crystal	space group	theory	largest thickness coupling k2 [%]
CdInAgHgS4	P2	ML-DFT (r2SCAN)	2.51